# Learned estimates of DFT results for possibly hypothetical materials

hafnium (P63/mmc), dilute Bi solute | ML-r²SCAN | solution enthalpy referenced to the pure solute element: -0.21 eV
Ca2HfSnO6 (C222) | ML-r²SCAN | G-modulus: 81 GPa
CoMoTeO6 (001) surface (P21212), from the bulk band edges | ML-r²SCAN+U+rVV10 | valence band maximum below the vacuum level: 7.71 eV
Ca3Al2As4 (C2/c), La substitutional on Ca | ML-HSE06 (remark: further charges may be stable) | (1+/0) level relative to the valence band maximum: 1.54 eV
Fm-3m Ag(100) on P-3m1 CaMg2Bi2(0001) | ML-r²SCAN+rVV10 (remark: this method failed a lab check) | ideal work of separation (W_sep): 1.21 J/m2
Ti4Zn3Ge12Ru13 (P-3) | ML-r²SCAN | E_f: -0.38 eV atom⁻¹
barium (P63/mmc), dilute Cr solute | ML-r²SCAN | solution enthalpy referenced to the pure solute element: 1.29 eV
ML PbI2/Pd(111) | ML-r²SCAN+rVV10 | work of adhesion W_adh for rigid separation: 1.11 J/m2
VNi3 contact to β-Ga2O3(-201) | ML-r²SCAN with HSE06 band edges (remark: this method failed a lab check) | Schottky barrier to the conduction band: -0.02 eV
Ti5O2 (131) surface (C2/m) | ML-RPBE | adsorption energy of atomic nitrogen at the GGA-RPBE level: -3.12 eV
melt-quenched amorphous 55.1TiO2–36.8HfO2–8.1Sc2O3 (mol%) | ML-r²SCAN+rVV10 (remark: a learned potential made the glass) | density ρ: 5.96 g/cm^3
Ag2NiCr2S6 (C2/m) | ML-r²SCAN | electronic dielectric permittivity ε_el (r2SCAN meta-GGA): 10.8